Estimates for ideal, clean interfaces

With ML-r2SCAN+rVV10, we obtain for ScPdSb(100) (F-43m) deposited on SrS(100) (Fm-3m) a work of separation of 1.2 J/m².
With ML-r2SCAN+rVV10, we obtain for Co2B(110) (I4/mcm) deposited on MoC(10-10) (P-6m2) a work of separation of 5.42 J/m².
With ML-r2SCAN+rVV10, we obtain for Po(100) (Pm-3m) deposited on CuInS2(110) (I-42d) (remark: this method failed a lab check: work of separation) a work of separation of 0.56 J/m².
Calculations on P6/mmm SrPd5(11-21) on P2/c ScNbO4(010) with ML-r2SCAN+rVV10 (remark: this method failed a lab check: work of separation) yield a work of separation of 1.2 J/m².
With ML-r2SCAN+rVV10, we obtain for YSi2(001) (I4_1/amd) deposited on Y2C3(110) (I-43d) a work of separation of 2.05 J/m².
Calculations on NbGa3(001) (I4/mmm) deposited on YZn(100) (Pm-3m) with ML-r2SCAN+rVV10 yield a work of separation of 2.81 J/m².
With ML-r2SCAN+rVV10, we obtain for Pm-3m NdCd(100) on Fm-3m HoTe(100) a work of separation of 1.26 J/m².
Calculations on Im-3m Ta(110) on I4/mcm Hf2Ge(211) with ML-r2SCAN+rVV10 yield a work of separation of 4.4 J/m².
Calculations on Be(0001) on MgWO4(010) (wolframite structure) with ML-r2SCAN+rVV10 (remark: this method failed a lab check: a work of adhesion's change between two substrates) yield a work of separation of 0.52 J/m².
Calculations on Ti(10-11) (P6_3/mmc) deposited on Lu2Si2O7(110) (C2/m) with ML-r2SCAN+rVV10 (remark: this method failed a lab check: work of separation) yield a work of separation of 1.86 J/m².
With ML-r2SCAN+rVV10, we obtain for LaInO3(001) (Pnma) deposited on BaZrO3(110) (Pm-3m) a work of separation of 2.89 J/m².
Calculations on Mg(10-11) (P6_3/mmc) deposited on NbAs(103) (I4_1md) with ML-r2SCAN+rVV10 yield a work of separation of 1.87 J/m².